Machine-learning estimates, not calculations

{"formula": "zinc blende silicon carbide", "case": "Br(C)–C(Si) complex", "xc": "ML-predicted DFT-HSE06", "association energy for neutral pair from neutral constituents (> 0 is attractive) [eV]": 2.08}
{"formula": "alpha-quartz silica", "case": "Fe(Si)–Beᵢ complex", "xc": "surrogate DFT-HSE06", "association energy for (Fe(Si)–Beᵢ)⁺¹ from Fe(Si)⁻¹ + Beᵢ⁺² (> 0 is attractive) [eV]": 2.96}
{"formula": "m-hafnium oxide", "case": "As(O)–In(Hf) complex", "xc": "ML-predicted DFT-HSE06", "association energy for Fermi level at the host's own trapped hole's level (> 0 is attractive) [eV]": 1.38}
{"formula": "diamond (carbon)", "case": "P(C)–Hᵢ complex", "xc": "estimated DFT-HSE06", "association energy for (P(C)–Hᵢ)⁺¹ from P(C)⁺¹ + Hᵢ⁰ (> 0 is attractive) [eV]": -0.22}
{"formula": "sapphire (alumina)", "case": "Sn(Al)–Y(Al) complex", "xc": "ML-estimated DFT-HSE06", "association energy for neutral pair from neutral constituents (> 0 is attractive) [eV]": 0.13}
{"formula": "α-gallium nitride", "case": "Cd(Ga)–Cu(Ga) complex", "xc": "ML-estimated DFT-HSE06", "association energy for (Cd(Ga)–Cu(Ga))⁻² from Cd(Ga)⁻¹ + Cu(Ga)⁻¹ (> 0 is attractive) [eV]": -0.24}
{"formula": "monoclinic zirconia", "sg": "P2₁/c", "case": "W(Zr)–Coᵢ complex", "xc": "ML-predicted DFT-HSE06", "association energy for (W(Zr)–Coᵢ)⁺³ from W(Zr)⁺² + Coᵢ⁺¹ (> 0 is attractive) [eV]": -0.07}
{"formula": "beta-gallium oxide", "sg": "C2/m", "case": "C(O)–Y(Ga) complex", "xc": "ML-estimated DFT-HSE06", "association energy for Fermi level at the host's own trapped hole's level (> 0 is attractive) [eV]": -0.73}
{"formula": "wurtzite zinc oxide", "case": "C-for-Zn substitution complexed with vanadium in an interstitial position", "xc": "ML-DFT-HSE06", "association energy for (C(Zn)–vanadiumᵢ)⁺¹ from C(Zn)⁰ + vanadiumᵢ⁺¹ (> 0 is attractive) [eV]": 2.13}
{"formula": "zinc blende gallium arsenide", "sg": "F-43m", "case": "F(As)–Lu(Ga) complex", "xc": "ML-DFT-HSE06", "association energy for (F(As)–Lu(Ga))⁰ from F(As)⁰ + Lu(Ga)⁰ (> 0 is attractive) [eV]": 1.08}
{"formula": "ordered Hf₀.₅Zr₀.₅O₂", "sg": "Pc", "case": "Fe(Hf)–Zn(Hf) complex, an ordered alloy", "xc": "ML-estimated DFT-HSE06", "association energy for (Fe(Hf)–Zn(Hf))⁻⁵ from Fe(Hf)⁻³ + Zn(Hf)⁻² (> 0 is attractive) [eV]": -0.6}
{"formula": "w-aluminum nitride", "case": "As(N)–Zn(Al) complex", "xc": "ML-estimated DFT-HSE06", "association energy for Fermi level at the conduction band minimum (> 0 is attractive) [eV]": 0.24}